Machine-learning estimates, not calculations

crystal  system  theory  pairing energy (F_C′ + F_C^{×} → (F_C-F_C)′, energy cost of separating the pair) [eV]
4H-SiC  carbon-site fluorine next to carbon-site fluorine (F_C–F_C)  surrogate DFT-HSE06  2.27